Machine-learning estimates, not calculations

- HfO2 (Pca21), substitutional tantalum on the hafnium sublattice beside indium at a hafnium site: surrogate HSE06 binding energy (positive if they attract) (In_Hf(-1) + Ta_Hf(+1) → In_Hf–Ta_Hf(0)) 0.27 eV
- wurtzite GaN, single Na interstitial with the Zr_Ga substitutional defect as its nearest neighbour: ML-estimated HSE06 neutral complex dissociation energy -0.36 eV
- 4H-SiC (P63mc), C on Si's site next to Te on Si's site: surrogate HSE06 binding energy (positive if they attract) (C_Si(0) + Te_Si(+2) → C_Si–Te_Si(+2)) 0.18 eV
- alpha-quartz SiO2 (P3221), nearest-neighbour pair of the Be_Si substitutional defect and the V_O defect: ML-predicted HSE06 charge-conserving binding energy for Be_Si(-1) + v_O(0) → Be_Si–v_O(-1) 2.86 eV
- Si-I, nearest-neighbor pair of a Mn atom at an interstitial site and interstitial Mn: ML-HSE06 binding energy (attraction positive) for Mn_i(0) + Mn_i(+1) → Mn_i–Mn_i(+1) 1.04 eV
- wurtzite AlN, interstitial N and interstitial H side by side: ML-predicted HSE06 fixed-charge binding energy for H_i(+1) + N_i(+1) → H_i–N_i(+2) -0.21 eV
- β-Ga2O3, gallium atom at an interstitial site paired with interstitial sodium: estimated HSE06 fixed-charge binding energy for Ga_i(+3) + Na_i(+1) → Ga_i–Na_i(+4) -0.87 eV